Estimated by a model fitted to DFT

formula; functional; remark; result
film of cubic LaSb(100) on orthorhombic BiF3(010); surrogate r²SCAN+rVV10; this method failed a lab check: work of separation; work of separation per unit area 0.8 J/m^2
film of cubic Ta(110) on hexagonal Hf2S(0001); surrogate r²SCAN+rVV10; -; work of separation per unit area 4.2 J/m^2
film of rhombohedral As(0001) on hexagonal Ti5Si3(0001); surrogate r²SCAN+rVV10; -; work of separation per unit area 2.3 J/m^2
film of cubic Cu(100) on orthorhombic Y3Ge5(010); surrogate r²SCAN+rVV10; -; work of separation per unit area 2.2 J/m^2
Ir(111)–IrO2(110) interface; surrogate r²SCAN+rVV10; this method has passed no lab check, and failed one on pairs that react; interface separation energy 2.3 J/m^2
film of tetragonal Sn(110) on cubic CaTe(100); surrogate r²SCAN+rVV10; this method failed a lab check: work of separation; work of separation per unit area 0.4 J/m^2
film of hexagonal NbN(10-10) on tetragonal CaO2(001); surrogate r²SCAN+rVV10; this method failed a lab check: work of separation; work of separation per unit area 0.7 J/m^2
film of orthorhombic CoGe2(201) on orthorhombic Sr2Nb2O7(010); surrogate r²SCAN+rVV10; this method failed a lab check: work of separation; work of separation per unit area 0.6 J/m^2